formula & symmetry & case & functional & remark & result \\
\hline
YBiO2S & I-4m2 & - & ML-DFT (r2SCAN) & - & K0 97 GPa \\
orthorhombic ordered K0.4Rb0.6ClO4 & Pmn21 & - & ML-DFT (r2SCAN) & - & mean linear CTE at 300 K 29.9 ×10⁻⁶ K⁻¹ \\
triclinic K4Cd7In12Te9P12 & P-1 & (1 -1 0)-oriented surface & ML-r²SCAN+rVV10 & - & valence band maximum below the vacuum level 4.82 eV \\
tetragonal Al6Cd3PbO13 & P-4m2 & - & ML-DFT (r2SCAN) & - & heat of formation -2.58 eV per atom \\
NiZn4O5 & I-4 & - & ML-DFT (r2SCAN) & - & heat of formation -1.48 eV per atom \\
a-Ga21As32Se47 (at.%) & - & - & ML-r²SCAN+D3 & a learned potential made the glass & formation energy per atom -0.27 eV per atom \\
orthorhombic Cs2Pd3(P2O7)2 & Cmc21 & - & ML-hybrid DFT (HSE06) & - & estimated band gap Eg 3.37 eV \\
tetragonal aluminum thiophosphate & I-4 & (3 1 2)-oriented surface & ML-DFT (r2SCAN) & - & valence band maximum below the vacuum level 6.51 eV \\
monoclinic AgCu(NB3)4(OCN)3 & C2/m & - & ML-r²SCAN+rVV10 & - & estimated band gap Eg 0.63 eV \\
orthorhombic C4H4N2O10V4Zn & Cmcm & - & ML-GW (G0W0 from r²SCAN) & - & estimated band gap Eg 1.65 eV \\
Rh7Ge & Fm-3m & - & ML-DFT (r2SCAN) & - & K0 266 GPa \\
tetragonal ScZrAuAl & P-42m & - & ML-DFT (r2SCAN) & - & free-carrier plasma frequency 3.61 eV \\
rhombohedral ordered Si0.75Ge0.25W7 & R-3m & - & ML-DFT (PBEsol) & - & K0 305 GPa \\
monoclinic ordered Ba0.5Sr1.5V2O7 & C2/m & - & ML-DFT (r2SCAN) & - & estimated band gap Eg 3.83 eV \\
largely disordered Zn3Ni on amorphous ZrO2 & - & - & ML-DFT (r2SCAN) & a learned potential made the glass; this method failed a lab check & Φm,eff 3.91 eV \\
monolayer PbI2 on Ni(111) & - & - & ML-r²SCAN+rVV10 with HSE06 band edges & this method failed a lab check & n-SBH -0.09 eV \\
Cu3Au(111) deposited on SrVO3(110) & - & - & ML-r²SCAN+rVV10 & this method failed a lab check & work of separation W_sep 0.93 J m-2 \\
NaAlS2 & C2/c & - & ML-r²SCAN+rVV10 & - & K0 35.0 GPa \\
Zr3Cu4Si2 on 6H-SiC(0001) & - & - & ML-r²SCAN with HSE06 band edges & this method failed a lab check & n-SBH 0.58 eV \\
tetragonal zinc germanium phosphide & I-42d & substitutional lithium on the zinc site & ML-r²SCAN with HSE06 band edges & further charges may be stable & (0/-) thermodynamic transition level above the valence band edge 0.02 eV \\
Ni(100)–SnS monolayer interface & - & - & ML-r²SCAN+rVV10 with HSE06 band edges & this method failed a lab check & n-SBH 0.69 eV \\
trigonal ordered MgTe0.2Se0.8 & P3m1 & - & ML-hybrid DFT (HSE06) & - & estimated band gap Eg 2.06 eV \\
trigonal LaMgAl6V6Fe6Pd6 & P3m1 & - & ML-DFT (r2SCAN) & - & G 61 GPa \\
tetragonal manganese antimonate & P42/mnm & - & ML-DFT (r2SCAN) & - & unscreened plasma frequency ωp from the r²SCAN functional 1.03 eV \\